Neural-network predictions for materials that may not exist:

formula  theory  Schottky barrier to the conduction band [eV]
Pt₃Sn(111) bonded to LiYF₄(112)  ML-r2SCAN+rVV10 with HSE06 band edges  4.7
Ni(111) on LiCl(110) (rock salt structure)  ML-r2SCAN+rVV10 with HSE06 band edges  3.7